Surrogate-model predictions

surrogate HSE06 predicts that the Fe interstitial, q = 0 in SiO2 in P3221 (α-quartz) has a migration barrier of 0.37 eV.